Estimates from a network trained on simulations for real and hypothetical materials (not first-principles results)

We ran ML-DFT (r2SCAN) on Y5Hf3GaN10 in R3 and found that its electron effective mass m* is 0.5 m0.